Formula	Theory	Remark	p-type Schottky barrier height [eV]
Ti2Ga3/c-BN(001) contact	ML-r2SCAN with HSE06 band edges	this method failed a lab check	2.75
NiSb2/3C-SiC(001) contact	ML-r2SCAN with HSE06 band edges	this method failed a lab check	1.65
Pd3B/InGaAs2(001) contact	ML-r2SCAN with HSE06 band edges	this method failed a lab check	0.47
PdSn4/ZnSe(110) contact	ML-r2SCAN with HSE06 band edges	this method failed a lab check	1.29
RuAl on c-BN(110)	ML-r2SCAN with HSE06 band edges	this method failed a lab check	2.78
Cu2As/SiGe(001) contact	ML-r2SCAN with HSE06 band edges	this method failed a lab check	0.38
LaCu2/Ge(110) contact	ML-r2SCAN with HSE06 band edges	this method failed a lab check	0.10
V5Si3/SiGe(110) contact	ML-r2SCAN with HSE06 band edges	this method failed a lab check	0.37
NiBi2 on α-Ga2O3(11-20)	ML-r2SCAN with HSE06 band edges	this method failed a lab check	3.74
CuZn on Si(111), with segregated Li	ML-r2SCAN with HSE06 band edges	this method failed a lab check	0.58
ScRh3 on Si(001)	ML-r2SCAN with HSE06 band edges	this method failed a lab check	0.64
Zr2Si/InP(001) contact	ML-r2SCAN with HSE06 band edges	this method failed a lab check	1.04
Rh2Sn on SiGe(001)	ML-r2SCAN with HSE06 band edges	this method failed a lab check	0.24
Ca/AlGaN2(000-1) contact	ML-r2SCAN with HSE06 band edges	this method failed a lab check	2.15
HfAl3/GaN(10-10) contact	ML-r2SCAN with HSE06 band edges	this method failed a lab check	2.57
Ti5Si3/GaN(10-10) contact	ML-r2SCAN with HSE06 band edges	this method failed a lab check	2.45